Neural-network predictions.

Q: What does ML-r2SCAN with HSE06 band edges give for the β-Ga2O3(-201)–ZrCu5 interface (remark: this method failed a lab check)?
A: The electron barrier height is -0.09 eV.

Q: What does ML-r2SCAN with HSE06 band edges give for the Si(100)–YRh2 interface (remark: this method failed a lab check)?
A: The electron barrier height is 0.46 eV.

Task: estimate the ML-r2SCAN with HSE06 band edges result for the GaAs(100)–V2C interface (remark: this method failed a lab check).
Answer: electron barrier height 0.57 eV

Q: What does ML-r2SCAN with HSE06 band edges give for the Ge(111)–ZrRu2 interface (remark: this method failed a lab check)?
A: The electron barrier height is 0.48 eV.

Q: What does ML-r2SCAN with HSE06 band edges give for the Si(100)–ScAs interface (remark: this method failed a lab check)?
A: The electron barrier height is 0.25 eV.

Task: estimate the ML-r2SCAN with HSE06 band edges result for the AlN(10-10)–Zr5Te4 interface (remark: this method failed a lab check).
Answer: electron barrier height 2.35 eV

Q: What does ML-r2SCAN with HSE06 band edges give for the diamond(111)–Pt interface (remark: this method failed a lab check)?
A: The electron barrier height is 4.34 eV.

Task: estimate the ML-r2SCAN with HSE06 band edges result for the β-Ga2O3(001)–Nb3Sn interface (remark: this method failed a lab check).
Answer: electron barrier height 0.20 eV

Q: What does ML-r2SCAN with HSE06 band edges give for Rh2Sn on α-Ga2O3(0001) (remark: this method failed a lab check)?
A: The electron barrier height is 1.62 eV.

Task: estimate the ML-r2SCAN with HSE06 band edges result for the GaN(10-10)–AuSb2 interface (remark: this method failed a lab check).
Answer: electron barrier height 1.03 eV

Task: estimate the ML-r2SCAN with HSE06 band edges result for the InP(110)–NbNi3 interface (remark: this method failed a lab check).
Answer: electron barrier height 0.33 eV

Q: What does ML-r2SCAN with HSE06 band edges give for the AlAs(001)–Y5Si3 interface (remark: this method failed a lab check)?
A: The electron barrier height is 0.45 eV.